Surrogate-model predictions

Formula	Functional	Remark	Ideal work of separation [J/m^2]
PdHg(110) on a CoSi(110) substrate	ML-predicted r²SCAN+rVV10	-	2.44
sinoite-type Si2N2O(110)–Al(111) interface	ML-predicted r²SCAN+rVV10	this method failed its lab check	1.68
Ni3B(010) on a ZrH2(101) substrate	ML-predicted r²SCAN+rVV10	-	3.48
Ti5Si3(10-10) on a HfGe2(001) substrate	ML-predicted r²SCAN+rVV10	-	3.71
Ni3N(0001) on a ScCl3(0001) substrate	ML-predicted r²SCAN+rVV10	this method failed a lab check: work of separation	0.45
Ti5Al2C3(0001) on a TiGa3(001) substrate	ML-predicted r²SCAN+rVV10	-	4.19
Ti2AlN(0001) on a CuAu(001) substrate	ML-predicted r²SCAN+rVV10	-	4.36
PdAs2(100) on a ThRh3(110) substrate	ML-predicted r²SCAN+rVV10	-	3.31
YPt3(110) on a MoSe2(0001) substrate	ML-predicted r²SCAN+rVV10	this method failed a lab check: work of separation	1.58
LaSn3(111) on a TmIn3(111) substrate	ML-predicted r²SCAN+rVV10	-	1.71
I4/mcm CuAl2(110) on P63/mmc ScTe(10-10)	ML-predicted r²SCAN+rVV10	-	0.81
LaRh(001) on a Bi2Al4O9(010) substrate	ML-predicted r²SCAN+rVV10	this method failed a lab check: work of separation	1.3
TaB2(10-11) on a BaZnO2(10-10) substrate	ML-predicted r²SCAN+rVV10	this method failed a lab check: work of separation	1.72
P4/mbm Nb3B2(110) on I4/m Nb21S8(100)	ML-predicted r²SCAN+rVV10	-	4.23
NbB(010) on a TiAl3(112) substrate	ML-predicted r²SCAN+rVV10	-	3.87
ScSb(100) on a Ca2Si(011) substrate	ML-predicted r²SCAN+rVV10	this method failed a lab check: work of separation	0.93
SrO2(001) on a Cs2PbCl6(110) substrate	ML-predicted r²SCAN+rVV10	-	0.22
P-4m2 AlInP2(100) [zincblende (110)] on I-4 ZnAl2Te4(100)	ML-predicted r²SCAN+rVV10	-	0.24
Li(110) on a Ga2Se3(010) substrate	ML-predicted r²SCAN+rVV10	this method failed a lab check: work of separation	1.82
Al(111) on a SrTl(110) substrate	ML-predicted r²SCAN+rVV10	-	1.39
Pt2B(10-10) on an Y2BiO2(001) substrate	ML-predicted r²SCAN+rVV10	-	3.41
Cmcm ZrSi2(021) on Fddd TiGe2(010)	ML-predicted r²SCAN+rVV10	-	2.14
Yb3Si5(10-11) on a Hf5Te4(100) substrate	ML-predicted r²SCAN+rVV10	-	0.77
Mo3Ge(110) on a Bi2Ir2O7(100) substrate	ML-predicted r²SCAN+rVV10	-	3.78
P63/m Nb3Se4(10-10) on R-3m PtCoO2(01-12)	ML-predicted r²SCAN+rVV10	-	1.54
BaO(100) on a Na2PtO2(011) substrate	ML-predicted r²SCAN+rVV10	-	0.54
CoSn2(101) on a Ti(10-10) substrate	ML-predicted r²SCAN+rVV10	-	3.26
YSb(100) on a NbC(100) substrate	ML-predicted r²SCAN+rVV10	-	1.02
Ag3PS4(010) on a Ge2ON2(100) substrate	ML-predicted r²SCAN+rVV10	-	0.87
Ir(111) on a SrHg(100) substrate	ML-predicted r²SCAN+rVV10	-	2.96
Fe2B(001) on a LiPb(11-20) substrate	ML-predicted r²SCAN+rVV10	-	2.05
Nb4AlC3(0001) on a RbSmO2(10-14) substrate	ML-predicted r²SCAN+rVV10	this method failed a lab check: work of separation	1.18